Compound  Symmetry  Method  Unscreened plasma energy of free electrons [eV]
TaPt2FeC  P4/mmm  ML-DFT-r2SCAN  3.27
Ac1 Al9 Co2  P6/mmm  ML-DFT-r2SCAN  2.96